GaP0.5625As0.4375/ZnSe heterostructure, pseudomorphic on In0.3125Ga0.6875P(001) by ML-HSE06+SOC (remark: this method failed a lab check) => Ec(ZnSe) - Ec(GaAs0.4375P0.5625) -0.23 eV
tetragonal CdSnAs2 (110) covered by sillenite Bi12SiO20 (110) by ML-r2SCAN+rVV10 with HSE06 band edges => Ev(Bi12SiO20) - Ev(CdSnAs2) -1.82 eV
amorphous Se-Te-Ga (24 at.% Te and 21 at.% Ga, balance Se) by ML-r2SCAN with HSE06's shift (remark: a learned potential made the glass; this method failed a lab check) => predicted Tauc optical gap 0.98 eV
orthorhombic Ti9Se2 (010)/rhombohedral NaYS2 (10-14) Schottky contact, coincidence cell 2 by ML-r2SCAN+rVV10 with HSE06 band edges (remark: this method failed a lab check) => n-type SBH 0.45 eV
KCuZnTiSe3S [P1], Sb on Se's site, in the growth that favours it most by ML-r2SCAN with HSE06 band edges (remark: further charges may be stable) => formation energy with the Fermi level at midgap 1.73 eV
LaRu2Ga8 [P-62m] by ML-r2SCAN meta-GGA => predicted bandgap 0.00 eV
monoclinic Th2Ga4Fe5Te5S10 [Cm, No. 8] by ML-r2SCAN and HSE06 => high-frequency dielectric constant 7.19
triclinic Sb10AsPO20 [P-1, No. 2] by ML-r2SCAN meta-GGA => electron effective mass 1.89 m_e
triclinic Si24TeS47 [P1, No. 1] by ML-HSE06 hybrid DFT => predicted bandgap 2.93 eV
orthorhombic Ba3Ru2P4 [Aem2, No. 39] by ML-r2SCAN meta-GGA => bulk modulus 57 GPa
tetragonal Na2ZnGeS4 [I-4, No. 82] by ML-HSE06 hybrid DFT => predicted bandgap 3.76 eV
Zr3NbFe2 [P4/mmm] by ML-r2SCAN meta-GGA => E_f 0.03 eV per atom
triclinic La8Hf4Co3Ir3Ru6 [P1, No. 1] by ML-r2SCAN meta-GGA => plasma energy 1.91 eV
P63mc CdSe(10-10) on P63/m Si3N4(11-20) by ML-r2SCAN+rVV10 (remark: this method failed a lab check) => separation work 1.31 J/m^2
Sr5Al4Ga25Pd6 [P21] by ML-r2SCAN meta-GGA => G 43.7 GPa
triclinic Na7Al3O8(010) [P-1, No. 2], from the bulk band edges by ML-HSE06 hybrid DFT => IP 4.99 eV